# Surrogate-model predictions for materials that may not exist (not calculations)

With ML-r2SCAN, we obtain for Ru$_2$Lu$_5$O$_{12}$ (001) in C2/m an estimated gap at face of 0.16 eV. Calculations on Ni$_3$Ga$_2$O$_6$ (001) in Pnnm with ML-r2SCAN+U yield an estimated gap at face of 2.01 eV. Calculations on CdSrAsF (101) in P4/nmm with ML-r2SCAN yield an estimated gap at face of 1.12 eV. Calculations on MgCu$_2$GeTe$_2$S$_2$ (20-1) in C2 with ML-r2SCAN+rVV10 yield an estimated gap at face of 0.66 eV. With ML-r2SCAN, we obtain for Al$_2$MgCN$_4$ (110) in I-42m an estimated gap at face of 3.31 eV. Calculations on the (0001) surface of Rb3Er(PO4)2 in P-3m1 with ML-r2SCAN (remark: 4f levels left out) yield an estimated gap at face of 4.88 eV. Calculations on the (001) surface of Sr2TiO4 in Pbam with ML-r2SCAN yield an estimated gap at face of 2.73 eV. Calculations on K$_3$B$_6$H$_{12}$Se$_4$Br (10-10) in P6$_3$mc with ML-r2SCAN yield an estimated gap at face of 4.47 eV.